Estimates, from a fitted model

For each compound: ML-estimated E_g [electronvolts]; ML-estimated ε_0; ML-estimated energy of formation [eV/atom]
Ag0.09Tl0.91AsSe2 = 1.32, 40, -0.24
InSb0.02P0.98 = 1.30, 13, -0.34
SrLaClO2 = 5.19, 16, -3.39
H2Hf3Lu2O14Sr6 = 5.03, 18, -3.31
Cr0.04Sb1.96S3 = 1.56, 73, -0.29
Ti0.91Fe0.09O2 = 2.91, 49, -3.13
Br2CuSSn = 1.48, 13, -0.61
K2IrI6 = 1.54, 7.3, -0.83
Ag3SBr0.52I0.48 = 1.03, 15, -0.22
Cs2Ga9HgSe9 = 2.11, 11, -0.83
AsP2S6Tl = 2.31, 14, -0.35
CsBi0.2Sb0.8 = 0.42, 12, -0.52
DyIO2Sr = 4.75, 13, -3.17
Na2IrBr6 = 1.53, 6.7, -0.98
MgBi0.18Sb1.82Te4 = 0.45, 120, -0.37
CdGeSe4Sr = 2.45, 11, -1.02
Li0.06Ag1.94WO4 = 3.22, 10, -1.37
AsRbS2 = 2.41, 10, -0.74
Bi13Cs9S24 = 1.31, 42, -0.72
BaSe4Y2 = 2.29, 14, -2.25
HN3Sn2 = 2.03, 14, -0.02
AgAl3S5 = 3.50, 8, -1.16
Ca4CoO8V = 1.71, 14, -2.85
Hg3SbAs0.6Co0.4S3 = 1.25, 29, -0.19
Lu1.99Tm0.01O3 = 5.58, 12, -3.91
K2Ge3Se4 = 1.79, 13, -0.68
Ag2CoCrS2Se2 = 0.74, 11, -0.42
Bi1.53Sb0.47Se2.73S0.27 = 0.71, 110, -0.29
Al0.3P2.7Sc = 0.74, 19, -0.92
Cs0.94K2Na0.06Sb = 1.05, 14, -0.54
Hg0.27Zn0.73Te = 1.24, 12, -0.46
Na2Zn3Sn2Se8 = 2.08, 9, -0.76